Estimates, from a fitted model

For each compound: ML-estimated melting point [K]; ML-estimated mean atomic volume [Å^3]; ML-estimated Young modulus [GPa]
Re2CaBaTeO11 = 1174 14.59 68
CuH2 = 599 7.43 75
CeLi2 = 668 26.9 18
Rb3Sm2Cl9 (R-3c) = 1012 31.7 23
CoLu = 1609 17.85 120
Si2Os = 1932 13.99 300
Gd3S4 = 2137 21.7 90
TbCs3I6 = 992 51.1 13
Ti3Be2Te3P4N10 = 1520 13.61 140
CdNa2S2 (Ibam) = 1177 23.2 41
CeRb2Br5 = 920 37.0 20
Y2TeO2 = 2256 19.02 110
GdO = 2836 14.79 200
LaP2CuS6 = 1209 21.7 49
PtIn2Se4 = 1216 25.7 43
CoCaGeO4 = 1752 12.48 120
MnSr2Ge2 = 1414 25.8 75
RbBaBr3 (P4/mbm) = 992 38.9 20
WSb = 1818 19.55 190
Ga2SrGeS6 (R3) = 1222 22.5 59
Lu3Al14Sb6As11 = 1447 25.0 80
Rh2Zr = 2001 16.00 230
Zn2WO5 = 1445 12.26 120
TeBr4 = 451 35.4 15
Rb2Sn(AsSe3)2 = 761 30.0 27
MnPPb (Pnma) = 1026 20.0 70
Rb2SrO2 = 1280 22.4 48
PbNa8O6 = 1230 13.68 80
CuSi = 940 14.02 160
F = 78.0 15.15 9
H2Na2Ni3O8Te = 1348 10.11 130
GaKBr4 = 565 34.3 14